Estimated by a model fitted to DFT

Within ML-r2SCAN+rVV10, a Ga2O3(100) [C2/m]/CuCrO2(1-102) [R-3m] junction is found to have an interface separation energy of 1.95 J/m².